A fitted model's guesses for materials that may not exist

At the ML-r2SCAN+rVV10 level, K6ZnAs2Te in R-3m shows an electron effective mass m* of 0.30 mₑ.
At the ML-r2SCAN level, CsLu(NH2)4 in C2/c shows an electron effective mass m* of 0.44 mₑ.